Values estimated by a neural network for known or invented materials (not simulated directly).

Compound; Space group; Case; Functional; Remark; Result
HfSnTe3; Pnma, #62; -; ML-r²SCAN+rVV10; -; electron band mass 0.55 m_e
P-62m Pd2Ge(11-21) on R-3 Y6WO12(10-11), fit 2; -; -; ML-r²SCAN+rVV10; this method failed a lab check; work of interfacial separation 1.18 J m⁻²
ZnTiSeO6; P-31c; -; ML-r²SCAN; without LO-TO splitting; highest-frequency Γ mode without LO–TO splitting 741 cm^-1
Cs3K9V4Se16; Pnma, #62; -; ML-HSE; -; optical dielectric constant 4.31
YRu2Bi2; I4/mmm; -; ML-r²SCAN; -; bare plasma frequency ωpl 3.60 eV
HgCdTe2(100) (P-4m2) [zincblende (110)]/YF3(010) (Pnma) stack; -; -; ML-r²SCAN+rVV10 with HSE06 band edges; -; valence band offset (HgCdTe2 relative to YF3) 5.57 eV
Th2Pd2Zr (111) surface; P4/mbm, #127; -; an ML model of the study of adsorption in HSE06 (starting from r²SCAN's structures); -; E_ads(H) from HSE06 -0.96 eV
Sr4Cu3In; Pmm2, #25; -; ML-r²SCAN; -; G 13.1 GPa
Ba2MnTe2F2; P-4m2; -; ML-HSE; -; predicted band gap 2.73 eV
IrSF; R3m; -; ML-HSE; -; predicted band gap 2.48 eV
a-(In2O3)0.673(Ga2O3)0.196(SnO2)0.131; -; -; ML-r²SCAN; a learned potential made the glass; static dielectric constant 15.3
amorphous SiO2–HfO2 dielectric stack incorporating a layer of Ti–Cs–O with cation fractions of 75% Ti and 25% Cs; -; -; ML-r²SCAN; "a learned potential made the glass; this method failed a lab check; the HfO2 is largely crystalline"; threshold voltage shift ΔVth -0.651 V
Hf2PSe2; R-3m, #166; -; ML-r²SCAN+rVV10; -; G 32.4 GPa
junction between AlP and Al0.6875Ga0.3125As0.4375P0.5625 grown on AlAs0.125P0.875(110); -; -; ML-HSE06 + spin-orbit coupling; this method failed a lab check; conduction band offset (Al0.6875Ga0.3125As0.4375P0.5625 relative to AlP) 0.20 eV
HfTaMo4; Cmmm; (010) surface; ML-r²SCAN; -; vacuum work function 4.52 eV
NaSmO2; C2/c; -; ML-HSE; -; optical dielectric constant 3.41
junction between AgNbO3 and YSc0.25Al0.75O3 grown on NdGaO3(001); -; -; an ML model of a dielectric-dependent hybrid + spin-orbit coupling; this method failed a lab check; conduction band offset (YAl0.75Sc0.25O3 relative to AgNbO3) 3.76 eV
Cs3La2YO6; C2/m, #12; -; ML-HSE; -; predicted band gap 4.08 eV
Sc2S2Se; I4/mmm, #139; S vacancy, at the defect's most favorable μ limit; ML-r²SCAN with HSE06 band edges; further charges may be stable; formation energy (EF = Eg/2) 0.37 eV
a-(ZrO2)0.91(SiO2)0.09; -; -; ML-r²SCAN with HSE06's shift; "a learned potential made the glass; this method failed a lab check"; predicted Tauc gap 5.13 eV
ZrO2 covered by AlNb; -; -; ML-r²SCAN; "a learned potential made the glass; this method failed a lab check"; effective workfunction Φ_eff 3.75 eV
a-Al0.91Ca0.09O0.435N0.68; -; -; ML-r²SCAN; a learned potential made the glass; static dielectric constant 10.2
SbAsSe3; Pnma, #62; -; ML-r²SCAN+rVV10; -; electron band mass 0.244 m_e
junction between Sr0.5Pb0.5Zr0.25Hf0.75O3 and KTaO3 grown on Ba0.5Pb0.5TiO3(001); -; -; an ML model of a dielectric-dependent hybrid + spin-orbit coupling; this method failed a lab check; valence band offset (Sr0.5Pb0.5Zr0.25Hf0.75O3 relative to KTaO3) 1.06 eV
Lu3Pt2Ga9; Imm2; -; ML-r²SCAN, quasi-harmonic to first order; -; r2SCAN-calculated average linear thermal expansivity at T = 300 K 13.9 10⁻⁶/K
Li8MnBi6Pd3O20; C2/m, #12; -; ML-HSE; -; predicted band gap 1.68 eV
Ac2Pu2AlGaTe2; P4/nmm; (102) surface; ML-r²SCAN; -; vacuum work function 3.12 eV
Ba3Y3Al6Ni2Pb4; P-62m, #189; -; ML-r²SCAN; without LO-TO splitting; highest-frequency Γ mode without LO–TO splitting 304 cm^-1
Cu3Au(111) contact to single-layer MoTe2; -; -; ML-r²SCAN+rVV10; -; Wad (unrelaxed) 0.89 J m⁻²
ZrRuSe; F-43m, #216; Se-site S; an ML model of the study of a defect (r²SCAN, against HSE06's band edges); further charges may be stable; defect formation energy E_f (EF at midgap, most favorable chemical potentials) 0.97 eV
Ba3Nb2O8(01-12) (R-3m) on an AgAlSe2(110) (I-42d) substrate, fit 2; -; -; ML-r²SCAN+rVV10; this method failed a lab check; work of interfacial separation 1.02 J m⁻²
Y3Cu2; Cmmm, #65; -; ML-r²SCAN; -; G 23.1 GPa